Learned estimates of DFT results for materials that may not exist (not simulated directly):

Ti in Ni at 550 K | ML-DFT-r2SCAN | grain boundary segregation free energy: -0.41 eV
orthorhombic Al₅Zn₇Ca in Imm2 | ML-DFT-r2SCAN | plasma frequency: 5.83 eV
orthorhombic RhCoGe in Pnma | ML-DFT-r2SCAN | plasma frequency: 2.91 eV
β-Ga₂O₃(100) covered by YPt₃ | ML-DFT-r2SCAN | interface energy E_int: -0.32 J m⁻²
orthorhombic LaI₂F in Cmcm, (021) face | ML-r2SCAN+rVV10 | VBM depth below vacuum: 6.65 eV
W(110) on La₂O₃(0001) | ML-r2SCAN+rVV10 (remark: this method failed a lab check) | separation work: 1.62 J m⁻²
trigonal Cu₂MgSrGe₂ in P3̄m1, (0001) face | ML-r2SCAN+D4 | work function Φ: 2.05 eV
melt-quenched amorphous Sn₂₅.₅Al₅.₆In₃.₈O₆₅.₁ | ML-DFT-r2SCAN (remark: a learned potential made the glass) | zero-frequency dielectric constant: 14.0
Fd-3m TiW(100) [bcc (100)] on Fd-3m Ge(110) | ML-r2SCAN+rVV10 (remark: this method failed a lab check) | ideal work of separation (W_sep): 3.37 J m⁻²
orthorhombic CuCsF₃ in P2₁2₁2₁ | ML-DFT-r2SCAN | CBM effective mass: 14.2 m_e
amorphous Al42Si30Y28 oxide | an ML model of a learned potential | ρ_mass: 3.42 g/cc
monoclinic C₁₄H₁₄Cl₂N₄Mg in P2/c, (011) face, from the bulk band edges | ML-DFT-HSE06 | VBM depth below vacuum: 6.66 eV
PdBi2 on 6H-SiC(0001) | ML-DFT-r2SCAN | interface energy E_int: 1.42 J m⁻²
trigonal Al₂LuSi₂ in P3̄m1, (101̄0) face | ML-DFT-r2SCAN | work function Φ: 3.30 eV
rhombohedral Ti₂Mg₆Ba₃O₁₄ in R3m | ML-r2SCAN, quasi-harmonic to first order | direction-averaged linear expansion coefficient αL(300 K) computed with the r2SCAN functional: 10.8 ppm/°C
monoclinic Os₂ThP₂ in Cm, (001) face | ML-r2SCAN+rVV10 | work function Φ: 3.65 eV